Surrogate-model predictions

| formula | system | functional | binding energy (positive if they attract) (Be_C(-1) + S_C(+2) → Be_C–S_C(+1)) [eV] |
|---|---|---|---|
| 4H-SiC | S on the C sublattice directly beside Be substituting for C | ML-HSE06 | 1.29 |